formula & method & remark & work per unit area to separate the interface into two free surfaces [J/m²] \\
\hline
cubic TiW(100) [bcc (100)] deposited on tetragonal MnPd(001) & ML-r²SCAN+rVV10 & this method failed a lab check & 3.91 \\